Neural-network predictions for known or invented materials (not calculations):

MgSi$_{6}$ [Im$\bar{3}$m]; ML-r²SCAN; interband ε2 (3 eV): 22